Formula; Space group; Theory; Remark; Result
Ba2CrTaO6; Fm-3m, no. 225; ML-r2SCAN+U and HSE06; -; optical permittivity ε_opt 4.68
Ia-3d Y3Al5O12(110) on Fm-3m HfO2(110); -; ML-r2SCAN+rVV10; this method failed a lab check; interface separation energy 3.08 J/m2
CsSc2SbO6 (0001) surface; R-3, no. 148; ML-r²SCAN; -; IP 4.38 eV
amorphous Y0.51Zr0.25La0.24O1.625; -; ML-r2SCAN+rVV10; a learned potential made the glass; density ρ 5.49 g/cc